Na$_{2}$CuVTe$_{4}$ (Fddd), (001) slab; ML-r2SCAN+rVV10; ionization potential (IP): 4.71 eV
Ba$_{3}$Ca$_{3}$In$_{2}$B$_{2}$N$_{8}$ (Cc), (101) slab; ML-DFT (r2SCAN); ionization potential (IP): 2.67 eV
K3Dy3Mo4Se8S6 (R-3m), (11-23) surface; ML-r2SCAN+rVV10 (remark: 4f levels left out); ionization potential (IP): 4.59 eV
Li$_{3}$LaAs$_{2}$ (P-3m1), (0001) slab; ML-r2SCAN+rVV10; ionization potential (IP): 3.38 eV